- CaPd2As2 (P4/mmm), neutral As vacancy, As-rich: ML-r2SCAN formation energy E_f 1.49 eV
- NaMoSeS (P-1): ML-r²SCAN+rVV10 hole effective mass 3.19 mₑ
- amorphous Ta0.82Ti0.18O2.41: ML-r²SCAN+rVV10 (remark: a learned potential made the glass) formation energy per atom (E_form) -3.07 eV/atom
- LaCo/a-ZrO2 interface: ML-r2SCAN (remark: a learned potential made the glass) unrelaxed W_sep 3.13 J/m^2
- amorphous calcium aluminum oxynitride (Ca0.56Al0.44O0.572N0.432): ML-r²SCAN+rVV10 (remark: a learned potential made the glass) ρ 2.96 g/cc
- Cu2BeSiS4 (I-42m), substitutional Cl impurity at the S site: ML-DD-RSH-CAM (remark: further charges may be stable) acceptor ionization energy (0/1−) 2.23 eV
- a-Tm2O3/GaAs: ML-r²SCAN with hybrid band edges (remark: a learned potential made the glass; this method failed a lab check; 4f levels left out) conduction band offset (Tm2O3 minus GaAs) 1.83 eV
- amorphous Si0.72Al0.15La0.13O1.86: ML-r²SCAN+rVV10 (remark: a learned potential made the glass) Young's modulus E 70 GPa
- a-Sn0.8Mg0.2O1.6N0.4/AlGaAs2: ML-r²SCAN with hybrid band edges (remark: a learned potential made the glass; this method failed a lab check) conduction band offset (Sn0.8Mg0.2O1.6N0.4 minus AlGaAs2) -1.30 eV
- VIr/c-BN(001) Schottky junction: ML-r²SCAN with HSE06 band edges (remark: this method failed a lab check) φ_Bn 3.39 eV
- InSnTe (R-3m): ML-HSE06 predicted bandgap energy 0.29 eV
- I4/mcm Ta2Ni(101) on Pnma AlO2H(100): ML-r²SCAN+rVV10 (remark: this method failed a lab check) ideal work of separation (W_sep) 1.22 J/m^2